Estimated by a model fitted to DFT

Compound & System & Method & Binding energy for all-neutral constituents [eV] \\
\hline
ZB InP & one Sc atom in place of a host In atom paired with the Be-on-In substitution at nearest-neighbour distance & ML-estimated HSE06 & -0.01 \\